These calculated values have been blurred a little, so none is exact.

For reference, the approximate r2SCAN+rVV10 work of separation per unit area for cubic Nb<sub>3</sub>Ge(100)/tetragonal ZnP<sub>2</sub>(001) (remark: this method failed a lab check: work of separation) is about 2.88 J/m2.
Within approximate r2SCAN, the Gibbs energy of GB segregation for the O impurity in HCP Co at T = 450 K comes to -0.17 eV.
For diffusion of the Cu<sub>Mo</sub>-V<sub>Mo</sub> complex in Mo, the highest solute-jump saddle-point energy E<sub>sp</sub> at the approximate r2SCAN level of theory is 0.84 eV.
The approximate HSE06 + SOC prediction for the valence band lineup (first layer measured from the second layer) of the junction between In<sub>0.375</sub>Ga<sub>0.625</sub>As<sub>0.8125</sub>Sb<sub>0.1875</sub> and AlAs<sub>0.0625</sub>Sb<sub>0.9375</sub> on GaSb(001) is 0.04 eV.
For interstitial H next to interstitial O in monoclinic HfO2 (P21/c), the approximate HSE06 pair binding energy for neutral pair from neutral constituents (isolated defects minus complex) is 2.8 eV.
Property: segregation energy from bulk Si<sub>0.5</sub>Ge<sub>0.5</sub>; system: substitutional Pb on Ge or Si sites at the Si<sub>0.5</sub>Ge<sub>0.5</sub>/Si(001) interface (1.69×10¹⁴ atoms/cm²) (remark: the alloy is an ordered stand-in); approximate HSE06 value: about 0.04 eV.
If approximate r2SCAN is used for a defect pair of a N-for-O substitution and a N-for-O substitution in β-Ga<sub>2</sub>O<sub>3</sub> (C2/m), the resulting metastable (-/2-) thermodynamic transition level above the valence band edge is 2.0 eV.
The minimum energy found with respect to the nearest pair for charge +3 and defect–defect distance 3.79 Å that approximate r2SCAN assigns to a defect pair of a Si-for-Zn substitution and a Cl-for-O substitution in ZnO is about -0.82 eV.
Q: What is the approximate r2SCAN+rVV10 with HSE06 band edges valence band lineup (bottom layer measured from the top layer) for MoSeS/SnSe<sub>2</sub> bilayer (remark: this method failed a lab check: barrier for holes)? A: -0.3 eV.
Estimated pair binding energy for neutral pair from neutral constituents (isolated defects minus complex) for a germanium divacancy in zinc blende Si<sub>0.5</sub>Ge<sub>0.5</sub> (ordered alloy structure) (remark: v_Ge–v_Ge(0) can rearrange into a lower defect; v_Ge(0) can rearrange into a lower defect) (approximate HSE06): about 0.99 eV.
The approximate r2SCAN valence band lineup (Si<sub>0.5</sub>Ge<sub>0.5</sub> measured from Si) for the Si<sub>0.5</sub>Ge<sub>0.5</sub>/Si(001) interface (remark: the alloy is an ordered stand-in) is 0.33 eV.
Density functional theory with approximate r2SCAN+rVV10 with HSE06 band edges puts the conduction band lineup (film measured from the substrate) for tetragonal AgGaSe<sub>2</sub>(101) with an orthorhombic Ba<sub>2</sub>ZnSb<sub>2</sub>(110) overlayer at 0.00 eV.
Method: approximate r2SCAN; property: three-dimensional diffusion barrier (upper limit); structure: Ge<sub>i</sub> migration in hexagonal La<sub>2</sub>O<sub>3</sub> (net charge +4) (remark: The lowest form's or the saddle's largest moves, in the smaller cell and then in HSE06, add up to over 0.8 Å, so HSE06's value is less sure); value: 2.33 eV.
The E<sub>mig</sub> for 3D diffusion obtained with approximate HSE06 for Co migration by the interstitial mechanism in SrTiO3 (I4/mcm, tetragonal, charge +2, unpaired electrons: 1) (remark: The search reached its limit of time before it had tried every likely hop, so a lower path is likelier than usual; If the spin changes on the way, to 3 unpaired electrons, the barrier in r2SCAN could be as low as 1.56 eV; If the spin changes on the way, to 3 unpaired electrons, the barrier in HSE06 could be as low as 1.48 eV) is 1.83 eV.
The approximate r2SCAN (VASP, on a learned potential's structure, coarse mesh) value of the grain boundary segregation energy per defect for a Σ5(310) grain boundary in Mo with O in hole 1, in a 2-fold cell is about -2.33 eV.
The conduction band lineup (second layer measured from the first layer) that approximate HSE06 + SOC assigns to the junction between In<sub>0.5625</sub>Al<sub>0.4375</sub>As<sub>0.875</sub>Sb<sub>0.125</sub> and In<sub>0.3125</sub>Ga<sub>0.6875</sub>As<sub>0.25</sub>Sb<sub>0.75</sub> on InAs(001) is about -0.04 eV.
For a system consisting of a vacancy on the Si sublattice in zircon (ZrSiO<sub>4</sub>) (remark: v_Si can rearrange into a lower defect), the approximate HSE06 metastable (2-/3-) thermodynamic transition level below the conduction band edge is about 3.56 eV.
